# Output of a DFT surrogate for possibly hypothetical materials (not first-principles results)

With ML-r2SCAN, we obtain for KCaGd$_4$YO$_5$Cl$_6$ in P3 (remark: without LO-TO splitting) a top zone-centre optical mode of 542 cm-1.
Calculations on Cu$_{12}$Ti$_5$O$_{16}$ (copper titanium oxide) in I23 with ML-r2SCAN yield a G of 17.7 GPa.
With ML-r2SCAN, we obtain for ZnGa2SiO6 in P21/c an electron effective mass m* of 0.34 mₑ.
With ML-r2SCAN, we obtain for the Al-Co-Ni compound Al$_6$CoNi in Pm-3 a G of 76 GPa.
With ML-r2SCAN and r2SCAN+rVV10, we obtain for LaBiO$_3$ (lanthanum bismuth oxide) in Cmce a static dielectric constant of 24.3.
With ML-r2SCAN+rVV10, we obtain for Pb2MgCl6 in P-3 an electron effective mass m* of 0.96 mₑ.
Calculations on Ca5La4Zn30In9 in P4/mmm with ML-r2SCAN yield a ρ(300 K) of 38.9 μΩ-cm.
Calculations on the β-Al$_{0.25}$In$_{0.25}$Ga$_{1.5}$O$_3$/β-Al$_x$In$_{1-x}$GaO$_3$ (x = 0.5) heterojunction, strained to β-Al$_{0.75}$In$_{0.5}$Ga$_{0.75}$O$_3$ (010) with an ML model of a dielectric-dependent hybrid + SOC (remark: this method failed a lab check) yield a conduction band discontinuity ΔE$_c$ (positive if higher in β-Al$_{0.5}$In$_{0.5}$GaO$_3$) of -0.05 eV.